Machine-learning estimates, not calculations

crystal, symmetry, system, functional, remark, result
theta-Al₂O₃, -, barium substituting for aluminum adjacent to tin substituting for aluminum, ML-predicted HSE06, shallow levels aren't counted, transition level above valence band (0/-2) 5.47 eV
HfZrO₄, "Pc, No. 7", "fluorine substituting for oxygen adjacent to zinc substituting for hafnium, alloy with ordered site occupancy", ML-estimated HSE06, shallow levels aren't counted, transition level above valence band (-1/-3) 5.24 eV
monoclinic ZrO₂, "P2₁/c, No. 14", gallium substituting for zirconium adjacent to chlorine at an interstitial site, estimated HSE06, shallow levels aren't counted, transition level above valence band (+3/+2) 0.28 eV
monoclinic HfO2, P21/c, interstitial Cu next to interstitial Cu, ML-estimated HSE06, shallow levels aren't counted, transition level above valence band (+4/+3) 1.85 eV